Estimates, from a fitted model

# ML-estimated C12 [gigapascals]; ML-estimated shear modulus G [GPa]; ML-estimated formation enthalpy [eV/atom]
B₂CNdPt₂ is 184 90 -0.64
HoCo₂O₂Si is 108 80 -2.00
Pd₀.₉₆Rh₀.₀₄ is 164 48 0.00
BeO₀.₉S₀.₁ is 120 120 -2.89
La₀.₉₆Ba₀.₀₄ is 18.8 13 -0.02
S3.5Mo1.5SiB2 is 63 61 -0.67
Sr₂CaSi₂O₇ is 64 47 -3.41
NaCdF₃ is 39.3 23 -2.62
Cd₂Be₁₇ is 24.0 100 0.02
K₃La₂Te₂Cl₅ is 15.9 14 -2.20
Yb3Fe5O12 (Ia-3d) is 100 67 -2.48
SbS is 18.0 16 -0.27
SiSn₂Mo₅ is 143 100 -0.13
Er₂Ti₈Co₃O₂₂ is 138 80 -3.05
MgCd₁.₈Ga₀.₂ is 37.0 20 -0.10
AgMg₀.₀₈Co₀.₉₂O₂.₀₅₈ (P6₃/mmc, No. 194) is 108 55 -0.99
Ga0.75Fe0.25F3 is 34.8 42 -2.82
Cu0.74Fe0.18Mg0.08Mn0.2Al1.8O4 (Fd-3m) is 169 90 -2.72
Ta0.8Mo0.2 (Im-3m) is 164 77 -0.09
AlCd2 is 46.9 19 0.01
Al0.8Co6.32F0.088W0.792 is 165 100 -0.12
LiSbTe₃WO₁₂ is 27.2 32 -1.55
BaKF₃ is 22.8 19 -3.67
La₂C₀.₅₈₆₂O₂.₃₄₄₈ is 91 50 -3.05